Surrogate-model predictions

Task: estimate the estimated HSE06 result for a nearest-neighbor pair of silicon on the zinc site and niobium in place of one zinc atom in wurtzite ZnO (remark: shallow levels aren't counted).
Answer: transition level above valence band (+4/+3) 1.3 eV

Q: What does ML-r2SCAN give for the interstitial Cr atom in the +3 charge state in HfZrO4 (ordered ferroelectric)?
A: The kinetic barrier to long-range diffusion is 2.63 eV.

Q: What does ML-estimated HSE06 give for a complex of Lu on the Hf site and a Be_i interstitial in ferroelectric orthorhombic HfO2 (remark: shallow levels aren't counted)?
A: The +1/-1 thermodynamic level (from VBM) is 4.51 eV.

Task: estimate the estimated r2SCAN result for the P_Ni-V_Ni pair in NiSi2 (fluorite-type).
Answer: energy barrier for diffusion (excluding formation) 2.55 eV

Task: estimate the ML-predicted HSE06 result for the 1NN complex of an extra Fe atom between lattice sites with B occupying one C site in C in Fd-3m (remark: shallow levels aren't counted).
Answer: energy of the +1/0 transition above the valence band top 2.05 eV

Q: What does ML-estimated HSE06 give for the Si monovacancy with the Ga-on-O substitution as its nearest neighbour in HfSiO4 in I41/amd (remark: shallow levels aren't counted)?
A: The -1/-3 level relative to the VBM is 4.28 eV.

Q: What does surrogate HSE06 give for the Ag_Ge-Mn_i pair in zinc-blende SiGe in F-43m (an ordered alloy) (remark: shallow levels aren't counted)?
A: The ε(+1/0) above the valence band maximum is 0.21 eV.

Q: What does estimated r2SCAN give for the As_O–V_O complex with charge +1 in α-quartz SiO2?
A: The long-range migration barrier is 3.85 eV.